Estimates, from a fitted model

For each compound: ML-estimated a lattice parameter [ångströms]; ML-estimated thermal conductivity [W m⁻¹ K⁻¹]; ML-estimated modulus of compression [GPa]
P63cm SmGaS3 | 8.7, 1.4, 69
Ru0.55Rh0.45 (P63/mmc, hexagonal) | 2.79, 90, 286
NiMnWAl (F-43m, cubic) | 6.22, 11, 196
potassium hexachlorotantalate(V) (Fm-3m, cubic) | 9.4, 0.80, 10.1
Ba2CoCl2O2 (I4/mmm, tetragonal) | 4.16, 1.8, 57
KSi0.03B5.64 (Pm-3m, cubic) | 4.55, 38, 127
Zr0.93Ba0.07O2 (P42/nmc, tetragonal) | 4.28, 4.1, 174
RuCuSb6 (Im-3, cubic) | 9.4, 2.2, 74
PrCo2Ge1.97Si0.03 (I4/mmm, tetragonal) | 4.05, 24, 109
P42/mnm LiFeCuCl6 | 5.99, 1.6, 22.4
PGeAu (P63/mmc, hexagonal) | 3.93, 5.1, 80
Gd3GaNiO7 (P63, hexagonal) | 8.0, 2.2, 159
LiBr0.56I0.44 (P63mc, hexagonal) | 4.79, 1.3, 17.4
AuBi2Ca (P4/nmm, tetragonal) | 4.64, 17, 56
LiZnSi (P-6m2, hexagonal) | 4.25, 29, 60
I4/mmm SmMn2Ge1.48Si0.52 | 4.07, 3.3, 95
NbGaF2 (Fm-3m, cubic) | 4.65, 13, 85
Pm-3n Nb3.32Si0.68 | 5.85, 12, 182
EuFe2Si2 (I4/mmm, tetragonal) | 3.94, 7.0, 87
Ga0.05Y2Cr0.95SbO7 (Fd-3m, cubic) | 10.1, 2.9, 195
Fm-3m TiH | 3.50, 30, 122
LiZnB3H12 (R3, rhombohedral) | 8.9, 2.2, 13.1
EuClOF (P4/nmm, tetragonal) | 4.32, 2.6, 55
I41/acd YbAsS4 | 9.7, 1.9, 37.0